{"formula": "MoZnIn", "sg": "Aem2, no. 39", "xc": "ML-r2SCAN meta-GGA", "E_f [eV/atom]": 0.1}